formula, space group, functional, result
Cr₈Au intermetallic, I4/mmm, ML-DFT-r2SCAN, free-carrier plasma frequency 2.28 eV
In₄Ti₈BN₃, P-3m1, ML-DFT-r2SCAN, free-carrier plasma frequency 2.88 eV
NbTc₂Si (niobium technetium silicide), P4₂/n, ML-DFT-r2SCAN, free-carrier plasma frequency 2.73 eV
Ta₇Cr intermetallic, Cmmm, ML-DFT-r2SCAN, free-carrier plasma frequency 5.71 eV
ZrZn intermetallic, P1, "ML-r²SCAN, from the Fermi surface", average plasma frequency 1.98 eV
BaRhAuAl₂ intermetallic, P-4m2, ML-DFT-r2SCAN, free-carrier plasma frequency 4.12 eV
Ta2Te4Pt5Se8, Imm2, ML-DFT-r2SCAN, free-carrier plasma frequency 1.69 eV
BaSn₂Sb₂ (barium tin antimonide), P4/nmm, ML-DFT-r2SCAN, free-carrier plasma frequency 4.85 eV
Zr₂TiZn₆Ru₉ intermetallic, P-31m, ML-DFT-r2SCAN, free-carrier plasma frequency 4.22 eV
Mg₃Ta₆H₁₂Pd₁₂Rh₂, P4mm, ML-DFT-r2SCAN, free-carrier plasma frequency 3.67 eV
TaMg₂Pt₉ intermetallic, P4/mmm, ML-DFT-r2SCAN, free-carrier plasma frequency 4.19 eV
Au₃Ga₂Bi₂ intermetallic, C2/m, ML-DFT-r2SCAN, free-carrier plasma frequency 5.50 eV
Li₂In₅Te₂Pt₂Au₂, I4/mmm, ML-DFT-r2SCAN, free-carrier plasma frequency 4.45 eV
Y₂CuAuSi₂ (yttrium copper gold silicide), P-6m2, ML-DFT-r2SCAN, free-carrier plasma frequency 3.19 eV
Mo₄IrSn₈ intermetallic, Pmm2, ML-DFT-r2SCAN, free-carrier plasma frequency 2.02 eV
Sc₂MgCo₂ intermetallic, P4/mbm, ML-DFT-r2SCAN, free-carrier plasma frequency 2.15 eV
Ti₂Ni₂Cu intermetallic, P4/mbm, ML-DFT-r2SCAN, free-carrier plasma frequency 3.57 eV
HfCo3Al2, P4/mmm, ML-DFT-r2SCAN, free-carrier plasma frequency 3.64 eV
Y₄C₃As, P3m1, "ML-r²SCAN+rVV10, from the Fermi surface", average plasma frequency 2.55 eV
Sr₃IrZn₃ intermetallic, C2/m, ML-DFT-r2SCAN, free-carrier plasma frequency 2.65 eV
Sr₃Sn₁₀Ge₁₄Rh₁₈Au₂, P-43m, ML-DFT-r2SCAN, free-carrier plasma frequency 3.05 eV
La2YAu, C2/m, ML-DFT-r2SCAN, free-carrier plasma frequency 2.55 eV
Ti₃CoB₅ (titanium cobalt boride), Cmcm, ML-DFT-r2SCAN, intraband plasma energy at the r2SCAN level 2.96 eV
Nb₂NiTe₄ (niobium nickel telluride), P-3m1, ML-r²SCAN+rVV10, free-carrier plasma frequency 1.93 eV